The numbers that follow are not calculations or measurements: all are machine-learned estimates of what the specified method would give. Some random noise has been added.

What does estimated r2SCAN give for the segregation energy per atom (most stable interface position minus a position inside the semiconductor) of a single S atom replacing Si at an interface site in the PtGe2/Si(001) stack (remark: an idealized interface)? -2.8 eV.
The predicted pair dissociation energy (energy needed to split the neutral pair into isolated neutral defects) for one vanadium atom in place of a host Ti atom directly beside Sn occupying one Sr site in SrTiO3, using estimated HSE06, is about 0.60 eV.
Going by estimated HSE06, the binding energy (separated minus paired, all defects neutral) for a pair of adjacent defects in Si (Fd-3m) comprising the Mo interstitial and an interstitial Ni atom should be 1.07 eV.
The estimated HSE06 result for the pair binding energy (energy of the isolated neutral defects minus that of the neutral pair) of a single Hf interstitial captured by a vacancy left by a missing Ge atom in SiGe (F-43m) is 2.72 eV.
The binding energy (energy released when two neutral defects form a neutral pair) that estimated HSE06 assigns to the As-on-C substitution paired with substitutional N on the C site at nearest-neighbour distance in SiC (F-43m) is 1.32 eV.
The estimated HSE06 data give the neutral complex binding energy for a single S interstitial as a nearest neighbour of substitutional W on the La site in hexagonal La2O3 as 2.3 eV.
Note that the estimated r2SCAN interface segregation energy for interstitial vanadium placed at the amorphous TiO2-on-Ge(001) interface (remark: an idealized interface; a learned potential made the glass) is -4.66 eV.
The entry for Ta(110) bonded to AlF3(11-20) (rhombohedral trifluoride structure) with 4.3 atoms/nm² of Mn in between (remark: this method failed a lab check: a work of adhesion's change between two substrates) records the estimated r2SCAN+rVV10 relaxed film-substrate work of separation as 0.6 J/m².
The estimated HSE06 neutral binding energy (referenced to the two isolated neutral defects, positive if pairing is favoured) for the nearest-neighbour configuration of an extra Na atom between lattice sites and As at a site normally held by O in InGaZnO4 is 1.76 eV.
If you need the capture energy (drop in energy on adding one neutral interstitial to the neutral cluster) for the F_i defect trapped by the vacancy-dopant cluster Al4V in germanium, estimated HSE06 gives about 3.0 eV.
Density functional theory with estimated r2SCAN puts the separation energy per unit area (after relaxation, impurity kept on the side that minimizes the energy) for Zn(0001) in contact with orthorhombic perovskite-type LaScO3(100) across an interface containing 8.0 H atoms per square nanometre (remark: not checked against measurements) at about 0.4 J/m2.
Applied to ZrO2(001) (tetragonal zirconia structure) coated with Mo(110), with 0.62 ML of B at the boundary (remark: not checked against measurements), estimated r2SCAN gives the work of separation (relaxed separated slabs minus the joined interface, per unit area, with the impurity on its preferred side) as about 1.3 J/m².
